None of the values below was calculated or measured; each is a machine-learned estimate of what the named method would yield. Some random noise has been added.

Turning to a cadmium–molybdenum defect pair (Cd_{Al}–Mo_{La}) in rhombohedral LaAlO3, the estimated HSE06 binding energy (positive if they attract) (between neutral defects) amounts to 1.20 eV.
If estimated HSE06 is used for a vacancy of In next to Bi on In's site in CuAu-I ordered InGaAs2 (P-4m2, an ordered alloy), the resulting binding energy of the complex (energy released on pairing) for neutral pair from neutral constituents is 1.6 eV.
[estimated HSE06] The Eb (neutral defects, positive if bound) for the Al_Zn–Sc_Zn complex in zinc-blende ZnTe is 0.59 eV.
At the estimated HSE06 level, the defect-pair binding energy (all species neutral, positive for attraction) for the nearest-neighbour pair of an adsorbed zirconium atom and hafnium substituting for Te in ML MoTe₂ is 1.5 eV.
